Machine-learning estimates, not calculations

{"formula": "α-aluminum(III) oxide", "sg": "R-3c", "case": "Na interstitial defect next to B incorporated on the Al sublattice", "xc": "ML-HSE06", "remark": "shallow levels aren't counted", "(−/3−) level's depth below the conduction band minimum [eV]": 0.14}
{"formula": "wurtzite gallium mononitride", "sg": "P6₃mc", "case": "Cr interstitial defect next to Zn incorporated on the Ga sublattice", "xc": "ML-estimated HSE06", "binding energy E_b (energy cost of separating the pair) for (Zn_Ga–Crᵢ) (q = +1) from Zn_Ga (q = -1) + Crᵢ (q = +2) [eV]": 1.6}
{"formula": "magnesium monoxide", "sg": "Fm-3m", "case": "Na interstitial defect next to B incorporated on the Mg sublattice", "xc": "estimated HSE06", "binding energy E_b (energy cost of separating the pair) for Fermi energy at mid-gap [eV]": 0.24}
{"formula": "wurtzite zinc monoxide", "case": "C interstitial defect next to Ca incorporated on the Zn sublattice", "xc": "surrogate HSE06", "binding energy E_b (energy cost of separating the pair) for (Ca_Zn–Cᵢ) (q = +2) from Ca_Zn (q = 0) + Cᵢ (q = +2) [eV]": 0.22}